Learned estimates of DFT results (not simulated directly)

Within ML-r2SCAN+SOC, TbGeF7 (P21/m) is found to have a conduction spin splitting coefficient α of 0.0000 eV Å.

monoclinic RbHf(CH2)4 (C2/c) was studied in ML-r2SCAN+SOC, where its conduction spin splitting coefficient α equals 0.0000 eV Å.